{"compound": "La6Co3SiO15", "space_group": "Cmc21, No. 36", "method": "ML-r²SCAN+U", "elastic shear modulus [GPa]": 57}
{"compound": "(010) CaSb2O4 surface", "space_group": "C2/m, No. 12", "method": "ML-r²SCAN", "ionisation energy [eV]": 5.50}